According to ML-r²SCAN, Zr4PGaN2 (P-6m2, hexagonal) has a DOS at E_F of 0.293 per eV per atom.
At the ML-r²SCAN+U shifted to the HSE06 gap level, V2MnSrAg2O8 (P2_1/c, monoclinic) shows an optical birefringence (λ → ∞) of 0.040.
At the ML-r²SCAN level, Ir3Ag (I4/mmm, tetragonal) shows a ferromagnetic stabilization energy relative to the lowest competing magnetic order of 2 meV per magnetic atom.
According to ML-r²SCAN, Ag9Zr6Ca2Sr6 (Cm, monoclinic) has a single-crystal elastic constant C66 of 21.5 GPa.
According to ML-r²SCAN+U, OsCuLu2O6 (C2/m, monoclinic) has a ρ of 9.6 g cm⁻³.
According to ML-r²SCAN, In3Pd3Sc2 (Pmmm, orthorhombic) has a negative of the ratio of the real to the imaginary part of the permittivity at 633 nm of 0.31.
According to ML-r²SCAN+rVV10, non-crystalline Ge12Se19Te69 (remark: a learned potential made the glass) has a ⟨CN⟩ of 2.4.
At the ML-r²SCAN and HSE06 level, Pr3GdO6 (C2, monoclinic) shows a single-crystal elastic constant C12 of 101 GPa.